These calculated values have been blurred a little, so none is exact.

The entry for a bilayer with Ca(OH)₂ on top of W₀.₇₅Mo₀.₂₅Te₂ (remark: this method failed a lab check: barrier for holes) records the approximate r2SCAN+rVV10 with HSE06 band edges VBO (Mo₀.₂₅W₀.₇₅Te₂ − Ca(OH)₂) as 1.1 eV.
Turning to the Ge/Si(001) heterostructure with an interfacial Ge or Si atom replaced by Al (1.69×10¹⁴ atoms/cm²), the approximate HSE06 partitioning energy (bulk Ge minus bulk Si) amounts to about -0.8 eV.
The approximate dielectric-dependent hybrid+SOC data give the VBO (BaSn₀.₇₅Ge₀.₂₅O₃ − SrZrO₃) for the interface of BaGe₀.₂₅Sn₀.₇₅O₃ with SrZrO₃, pseudomorphic on SrZrO₃(001) as about 0.16 eV.
If you need the VBO (Ge − Si) for the interface of germanium grown on (111) silicon, approximate HSE06 gives 0.87 eV.
Going by approximate HSE06, the transition level ε(3+/2+) measured from the VBM for the complex formed by tungsten on the indium site and hafnium on the indium site in IGZO (P2/m, modeled as an ordered alloy) should be about 2.48 eV.
Checked the approximate r2SCAN (VASP, relaxed, cutoff ev: 500) ΔSBH for electrons for C for Si in plane 4 (site 1, with 2 Ge and 2 Si as neighbours) at a contact of amorphous Ti0.62(Si,Ge)0.38 on Si0.5Ge0.5, sample 1 and got 0.03 eV.
Within approximate r2SCAN+rVV10 with HSE06 band edges, the electron barrier height for the cubic ErSb (100)/trigonal ZrS₂ (0001) contact (remark: this method failed a lab check: a barrier's change between two metals on one substrate; 4f levels left out) comes to about 0.1 eV.
The approximate r2SCAN (Ansatz, relaxing) data give the mean segregation energy ΔE_seg per point defect for the S-doped Cu Σ3(111) grain boundary (interstitial site 3) as about 0.4 eV.
The E_seg relative to the bulk for P for Si in the film (site 2, with 1 Ti, 2 Ge and 2 Si as neighbours) at a contact of amorphous Ti0.50(Si,Ge)0.50 on Si0.5Ge0.5, sample 15, according to approximate r2SCAN (VASP, unrelaxed, k points: 2), is -0.81 eV.
The table lists the approximate r²SCAN metastable transition level ε(4+/3+) measured from the VBM for Be on Ga's site next to C on O's site in beta-Ga2O3 (C2/m) as about 0.5 eV.
For O as an interstitial at the interface of Si0.75Ge0.25 on Si(001) (1.69×10¹⁴ per cm²) (remark: the alloy is an ordered stand-in; a nearly equal site gives another shift), approximate r²SCAN gives the bulk-to-interface segregation energy ΔE_seg (Si₀.₇₅Ge₀.₂₅ bulk reference) as 0.12 eV.
The E(Ga site, 4th atomic layer of GaSb) − E(main interface site) obtained with approximate r²SCAN for Be in place of Ga at the interface of InAs on GaSb(001) (1.33×10¹⁴ per cm²) is 0.1 eV.
According to approximate r²SCAN, the band offset shift (Ge − Si) for the Ge/Si(001) heterostructure with an interfacial Ge or Si atom replaced by Sn (0.84×10¹⁴ atoms/cm²) equals about -0.02 eV.
When the interface of Ge with AlSb₀.₄₃₇₅P₀.₅₆₂₅, pseudomorphic on Ge(110) (remark: this method failed a lab check: barrier for electrons) is treated with approximate HSE06+SOC, the CBO (AlP₀.₅₆₂₅Sb₀.₄₃₇₅ − Ge) is about 0.0 eV.
